compound	symmetry	theory	result
yttrium monocarbide	#194	ML-r2SCAN, from the Fermi surface	average plasma frequency 3.46 eV
BaRuAl3	Pm-3m	ML-r2SCAN	bare plasma frequency ωpl 2.73 eV
IrFe4Ga	#229	ML-r2SCAN	bare plasma frequency ωpl 4.78 eV
La8AsS3Se4	#166	ML-r2SCAN	bare plasma frequency ωpl 3.49 eV
MgAg2In	#194	ML-r2SCAN	bare plasma frequency ωpl 6.69 eV
La4Ti3As2O9	P-3m1	ML-r2SCAN	bare plasma frequency ωpl 1.32 eV
Mg3PdAg2	#123	ML-r2SCAN	bare plasma frequency ωpl 7.70 eV
Sc2V2SnAsAu	#166	ML-r2SCAN	intraband plasma energy at the r2SCAN level 1.57 eV
Cu2ZnMnS4	#121	ML-r2SCAN	bare plasma frequency ωpl 2.68 eV
Sc3Ag2	#139	ML-r2SCAN	bare plasma frequency ωpl 3.31 eV
InSb3	#129	ML-r2SCAN+rVV10	bare plasma frequency ωpl 5.31 eV
YCoAu	#63	ML-r2SCAN	bare plasma frequency ωpl 2.90 eV
La2PdAg3Sn2	#156	ML-r2SCAN	bare plasma frequency ωpl 3.38 eV
Ni2FeSi	P4/mmm	ML-r2SCAN	bare plasma frequency ωpl 2.06 eV
Y2Pt2Sn	#15	ML-r2SCAN	bare plasma frequency ωpl 2.58 eV
AcSc3Zn2Co2Pt9	#47	ML-r2SCAN	bare plasma frequency ωpl 3.15 eV
Co2Ga2Ni	#63	ML-r2SCAN	bare plasma frequency ωpl 4.90 eV
ordered Na0.5K1.5RhO3	#12	ML-r2SCAN	bare plasma frequency ωpl 0.63 eV
Ag7As2Se5	C222	ML-r2SCAN	bare plasma frequency ωpl 1.99 eV
ScCuIn2	#139	ML-r2SCAN	bare plasma frequency ωpl 4.74 eV
Sc3Nb2Ga3Mo4C5	#38	ML-r2SCAN	bare plasma frequency ωpl 2.64 eV
Y3Fe3AsP2	P-62m	ML-r2SCAN	bare plasma frequency ωpl 1.57 eV
K2ZrCoAs	#123	ML-r2SCAN+rVV10	bare plasma frequency ωpl 1.99 eV
Mn4CoRu3	#129	ML-r2SCAN	bare plasma frequency ωpl 4.05 eV